tetragonal VInTe (P4/nmm) was studied in ML-r2SCAN+rVV10, where its plasma frequency equals 2.29 eV.

Within ML-r2SCAN+U, cubic Sr2MgNbO6 (Fm-3m) is found to have a plasma frequency of 1.90 eV.

Within ML-r2SCAN meta-GGA, hexagonal Fe2InC (P63/mmc) is found to have a plasma frequency of 2.47 eV.

Within ML-r2SCAN meta-GGA, tetragonal V4Re2Ge3Pd3C3 (P4/mmm) is found to have a plasma frequency of 3.08 eV.

Within ML-r2SCAN meta-GGA, orthorhombic CY5N5 (Cmc21) is found to have a plasma energy in r2SCAN of 1.57 eV.

Within ML-r2SCAN meta-GGA, monoclinic LaZnIn4 (P21/m) is found to have a plasma frequency of 4.39 eV.

Within ML-r2SCAN meta-GGA, orthorhombic CeCo4Al (Cmmm) is found to have a plasma frequency of 2.91 eV.

La9Sn3C2 (P-3m1) was studied in ML-r2SCAN meta-GGA, where its plasma frequency equals 2.67 eV.

Within ML-r2SCAN meta-GGA, hexagonal Zr3C2P (P63/mmc) is found to have a plasma frequency of 3.98 eV.

orthorhombic Pd5PtIn6 (Cmmm) was studied in ML-r2SCAN meta-GGA, where its plasma frequency equals 7.17 eV.

Within ML-r2SCAN meta-GGA, monoclinic VHf2S4 (Cm) is found to have a plasma frequency of 1.93 eV.

Within ML-r2SCAN meta-GGA, Sc3Mg2Al4 (P-6) is found to have a plasma frequency of 2.95 eV.

Within ML-r2SCAN meta-GGA, tetragonal Ga6PRuAu2C2 (P-4m2) is found to have a plasma frequency of 3.80 eV.

tetragonal Mn5CrGaPd2Pt (P-4m2) was studied in ML-r2SCAN meta-GGA, where its plasma frequency equals 3.29 eV.

monoclinic Zn2AuF3 (C2/m) was studied in ML-r2SCAN meta-GGA, where its plasma frequency equals 2.89 eV.

Within ML-r2SCAN meta-GGA, La6Mg2Zn2AgPt (R-3m) is found to have a plasma frequency of 2.94 eV.